Learned estimates of DFT results for known or invented materials (not first-principles results):

ML-r²SCAN+rVV10 predicts that melt-quenched amorphous 63.9Al2O3–36.1GeO2 (mol%) (remark: a learned potential made the glass) has a Young's modulus of 144 GPa.
ML-r2SCAN gives La4RhPd2 (Cm, #8) a predicted VBM–CBM gap of 0.0 eV.